Q: What does ML-DFT-r2SCAN give for the LaSe/Ga2AsP(001) metal-semiconductor junction?
A: The specific interface energy γi is 0.38 J/m^2.

Task: estimate the ML-DFT-r2SCAN result for the FeB4/ZnTe(001) metal-semiconductor junction.
Answer: specific interface energy γi 1.91 J/m^2

Task: estimate the ML-DFT-r2SCAN result for the EuSi2/GaAs(100) metal-semiconductor junction.
Answer: specific interface energy γi -0.32 J/m^2

Q: What does ML-DFT-r2SCAN give for the YS/InAlAs2(001) metal-semiconductor junction?
A: The specific interface energy γi is 0.14 J/m^2.

Task: estimate the ML-DFT-r2SCAN result for the TaB/GaN(0001) metal-semiconductor junction.
Answer: specific interface energy γi 1.69 J/m^2

Q: What does ML-DFT-r2SCAN give for the TiAl3/α-Ga2O3(0001) metal-semiconductor junction?
A: The specific interface energy γi is -3.33 J/m^2.

Task: estimate the ML-DFT-r2SCAN result for the NiSb2/Si(111) metal-semiconductor junction, with segregated Ti.
Answer: specific interface energy γi 0.35 J/m^2

Task: estimate the ML-DFT-r2SCAN result for the Os/6H-SiC(000-1) metal-semiconductor junction.
Answer: specific interface energy γi 2.02 J/m^2

Q: What does ML-DFT-r2SCAN give for the Zr2Rh/c-BN(001) metal-semiconductor junction?
A: The specific interface energy γi is 2.35 J/m^2.

Task: estimate the ML-DFT-r2SCAN result for the TaSi2/3C-SiC(100) metal-semiconductor junction.
Answer: specific interface energy γi 2.67 J/m^2

Q: What does ML-DFT-r2SCAN give for the CoSn2/diamond(110) metal-semiconductor junction?
A: The specific interface energy γi is 3.98 J/m^2.

Q: What does ML-DFT-r2SCAN give for RhTe2 on AlN(10-10)?
A: The specific interface energy γi is 2.17 J/m^2.

Task: estimate the ML-DFT-r2SCAN result for YNi on Si(001).
Answer: specific interface energy γi -0.92 J/m^2

Q: What does ML-DFT-r2SCAN give for Ni3Sn4 on InAs(110)?
A: The specific interface energy γi is 0.78 J/m^2.

Q: What does ML-DFT-r2SCAN give for the ZrRu2/GaP(100) metal-semiconductor junction?
A: The specific interface energy γi is 0.10 J/m^2.

Task: estimate the ML-DFT-r2SCAN result for the TiAl3/InAlP2(110) metal-semiconductor junction.
Answer: specific interface energy γi 0.94 J/m^2

Task: estimate the ML-DFT-r2SCAN result for the HfGa3/Si(100) metal-semiconductor junction.
Answer: specific interface energy γi 1.05 J/m^2

Task: estimate the ML-DFT-r2SCAN result for the V3Pt/β-Ga2O3(010) metal-semiconductor junction.
Answer: specific interface energy γi 1.01 J/m^2

Task: estimate the ML-DFT-r2SCAN result for the Na/GaSb(100) metal-semiconductor junction.
Answer: specific interface energy γi -1.26 J/m^2

Task: estimate the ML-DFT-r2SCAN result for the Pd2Ge/Cd2SeTe(110) metal-semiconductor junction.
Answer: specific interface energy γi 0.86 J/m^2

Q: What does ML-DFT-r2SCAN give for the PtSi/InP(100) metal-semiconductor junction?
A: The specific interface energy γi is 0.69 J/m^2.

Task: estimate the ML-DFT-r2SCAN result for the Sn4As3/SiGe(100) metal-semiconductor junction.
Answer: specific interface energy γi 0.57 J/m^2

Task: estimate the ML-DFT-r2SCAN result for YAu on ZnSe(110).
Answer: specific interface energy γi -1.07 J/m^2

Q: What does ML-DFT-r2SCAN give for the Hf2Si/In2AsP(110) metal-semiconductor junction?
A: The specific interface energy γi is 0.49 J/m^2.